Estimated by a model fitted to DFT

ML-HSE06 predicts that an interstitial Be atom and W at a site normally held by Si side by side in silicon has an energy lowering upon pairing, W_Si(0) + Be_i(0) → W_Si–Be_i(0) of 0.8 eV.
estimated HSE06 predicts that one Fe atom in place of a host B atom directly beside Mg occupying one B site in h-BN has a complex binding energy for total charge -1 of 0.58 eV.
ML-estimated HSE06 predicts that C on N's site next to Re on Al's site in wurtzite AlN in P63mc has a binding energy for C_N(-1) + Re_Al(-1) → C_N–Re_Al(-2) of -0.37 eV.
ML-estimated HSE06 gives a vacancy left by a missing O atom directly beside Fe at a site normally held by Al in α-Al2O3 a binding energy (positive if they attract) (Fe_Al(0) + v_O(+1) → Fe_Al–v_O(+1)) of 1.35 eV.
surrogate HSE06 predicts that a Ti atom occupying a Cd site paired with a H interstitial in zinc-blende CdTe has a reaction energy gain for Ti_Cd(+2) + H_i(+1) → Ti_Cd–H_i(+3) of -0.5 eV.
ML-HSE06 gives beryllium on the zinc site paired with an extra, interstitial zinc atom in zincite (ZnO) an energy released by the reaction Be_Zn(0) + Zn_i(+2) → Be_Zn–Zn_i(+2) of 0.86 eV.
ML-HSE06 gives a nearest-neighbor pair of a zirconium atom occupying a gallium site and substitutional zirconium on the gallium sublattice in β-Ga2O3 a binding energy evaluated at mid-gap of -0.31 eV.
ML-HSE06 gives Mn substituting for Ga with Re on the Ga sublattice as its nearest neighbour in wurtzite GaN in P63mc a charge-neutral pair binding energy of 1.88 eV.
ML-estimated HSE06 predicts that a complex of As substituting for Sn and a Ga_Sn substitution in rutile SnO2 in P42/mnm has an energy gain upon As_Sn(+1) + Ga_Sn(-1) → As_Sn–Ga_Sn(0) of 0.52 eV.
surrogate HSE06 predicts that the S_O substitutional defect directly beside the Cl-on-O substitution in cubic Y2O3 in Ia-3 has a complex binding energy with E_F at mid-gap of 0.3 eV.
ML-estimated HSE06 gives P replacing an O atom next to a W atom occupying a Zr site in monoclinic ZrO2 a pair binding energy at total charge -2 of 0.54 eV.
estimated HSE06 predicts that Cu on In's site next to Zn on Ga's site in In0.5Ga0.5As, with In and Ga in alternate (001) planes (the real alloy is mostly random) has a binding energy for Cu_In(0) + Zn_Ga(-1) → Cu_In–Zn_Ga(-1) of 0.04 eV.